Machine-learning estimates, not calculations

With surrogate r²SCAN+rVV10, we obtain for the orthorhombic Sb$_{2}$S$_{3}$ (100)/monoclinic Bi$_{2}$In$_{4}$S$_{9}$ (001) interface a work of interfacial separation of 0.5 J/m².

Calculations on I4/mcm V5Si3(110) on F-43m CdTe(110) with surrogate r²SCAN+rVV10 (remark: this method failed a lab check: work of separation) yield a work of interfacial separation of 1.96 J/m².

With surrogate r²SCAN+rVV10, we obtain for a film of Ba (110) on sinoite-type Si$_{2}$N$_{2}$O (110) (remark: this method failed its lab check) a work of separation (WoS) of 2.29 J/m².

With surrogate r²SCAN+rVV10, we obtain for the cubic PbS (100)/trigonal CaO$_{2}$H$_{2}$ (0001) interface a work of interfacial separation of 0.33 J/m².

With surrogate r²SCAN+rVV10, we obtain for the hcp Er (10$\bar{1}$0)/orthorhombic ScGe$_{2}$ (010) interface a work of interfacial separation of 3.17 J/m².

Calculations on the CaCu5-type ThIr$_{5}$ (0001)/hexagonal K$_{3}$Sb (0001) interface with surrogate r²SCAN+rVV10 (remark: this method failed a lab check: work of separation) yield a work of interfacial separation of 1.62 J/m².

Calculations on I4/mmm Gd2BiO2(101) on R3m NiS(02-21) with surrogate r²SCAN+rVV10 yield a work of interfacial separation of 1.8 J/m².

With surrogate r²SCAN+rVV10, we obtain for Fm-3m Ca(111) on Cmcm YGe(010) a work of interfacial separation of 1.56 J/m².